Estimates, from a fitted model

Columns: ML-estimated a-axis lattice constant [Angstrom]; ML-estimated volume per atom V₀ [Å³]; ML-estimated Hill shear modulus [GPa]
Lu4IrTl (F-43m, cubic) = 11.2 24.3 37
Na0.8Rb2Li0.2RhF6 (Fm-3m, cubic) = 8.5 15.06 25
LiVBr6 (R-3, rhombohedral) = 6.5 26.8 9
CdSn2 (I4/mcm, tetragonal) = 7.0 25.7 13
TiZn0.75Mg0.25O3 (R3c, rhombohedral) = 5.48 10.44 78
Rb4InSbBr12 (Fm-3m, cubic) = 11.2 34.9 5.9
TiC2 (titanium dicarbide) (I4/mmm, tetragonal) = 3.35 9.59 120
Cd0.3Mn2.7PN0.91 (P4/mmm, tetragonal) = 3.98 12.27 80
pyrochlore Sm2Hf2O7 = 10.5 13.51 90
Ag3Sb0.71Ge0.29Se4 (I-42m, tetragonal) = 7.7 25.4 11
Lu0.2Nd0.8 (R-3m, rhombohedral) = 4.02 32.8 18
LiScF4 (I41/a) = 4.81 10.89 36
Co3Cr2Si3O12 (Ia-3d, cubic) = 10.9 9.81 90
Ni0.2Ag0.8 (Fm-3m) = 4.48 15.78 35
WGaSi (P-62m, hexagonal) = 4.24 14.39 120
RbCaO (P-62m, hexagonal) = 5.07 31.1 9
Cd4MgGa2Te8 (F-43m, cubic) = 7.3 32.2 15
Li2TlPd (F-43m, cubic) = 6.3 16.36 20
Mg0.97Li0.03 (P6_3/mmc, hexagonal) = 4.24 23.3 18
Li2ReH9 (P-62m, hexagonal) = 7.3 8.52 16
GdRhSi5 (P4/mmm, tetragonal) = 4.53 16.95 62
Pb4Nd4Cu3PtO15 (P6_3mc, hexagonal) = 8.2 14.45 42
Ir3Si4Zr (P63/m) = 7.4 14.46 100
AgS2 (I4/mcm, tetragonal) = 7.0 19.88 16